Output of a DFT surrogate (not simulated directly).

compound	space group	case	theory	E_form [eV]
Cu3W	Pmmn, orthorhombic	neutral vacant Cu site, Cu-rich	ML-r²SCAN	1.3
GaTa3	Pm-3m, cubic	neutral vacant Ga site, Ga-rich	ML-r²SCAN	3.4
Y2NiN	Cmcm	neutral N vacancy, N-rich	ML-r²SCAN	3.9
Al4O8Sn	C2/m, monoclinic	neutral vacant O site, O-rich	ML-HSE06	5.0
BLa2Ni6	P-3m1, trigonal	neutral vacant B site, B-rich	ML-r²SCAN	1.1
Cd4MgS4Te	I-4, tetragonal	neutral vacant S site, S-rich	ML-r2SCAN+rVV10	3.2
Cu4Ga	P213, cubic	neutral vacant Cu site, Cu-rich	ML-r²SCAN	0.6
O6ScY3	R-3, rhombohedral	neutral vacant O site, O-rich	ML-r²SCAN	7.0
Ho3HfN4	Cmmm	neutral N vacancy, N-rich	ML-r²SCAN	4.5
Cu6O8Sn	Fm-3m, cubic	neutral vacant O site, O-rich	ML-r²SCAN	2.7
Cu3O4Zn	P-43n, cubic	neutral vacant O site, O-rich	ML-HSE06	2.6
Ga4Ir4Mg3	Immm, orthorhombic	neutral vacant Mg site, Mg-rich	ML-r²SCAN	2.2
AgIr2O6	P321, trigonal	neutral vacant O site, O-rich	ML-r²SCAN	2.4
HfN4Si3	Pm-3m, cubic	neutral vacant Hf site, Hf-rich	ML-r²SCAN	1.0
MgRh6Zn5	Immm, orthorhombic	neutral vacant Zn site, Zn-rich	ML-r2SCAN+rVV10	2.9
PrPt2Zn4	P42/mnm, tetragonal	neutral vacant Pr site, Pr-rich	ML-r²SCAN	3.9
La2O4Pd	P4/ncc, tetragonal	neutral vacant O site, O-rich	ML-r²SCAN	3.2
WPt2	P63/mmc	neutral Pt vacancy, Pt-rich	ML-r²SCAN	1.7
AsMg2P	P63/mmc, hexagonal	neutral vacant P site, P-rich	ML-r²SCAN	1.6
N2NiO6	Pmn21, orthorhombic	neutral vacant O site, O-rich	ML-r2SCAN+U	1.4
Ba3O5Ti	I4/mcm, tetragonal	neutral vacant O site, O-rich	ML-r²SCAN	6.1
Se4V5	C2/m, monoclinic	neutral vacant vanadium site, V-rich	ML-r²SCAN	0.5
Ag3As6Cd2La3Li	Cm, monoclinic	neutral vacant La site, La-rich	ML-r²SCAN	6.4
Ca5Mg3	C2/m	neutral Mg vacancy, Mg-rich	ML-r²SCAN	0.6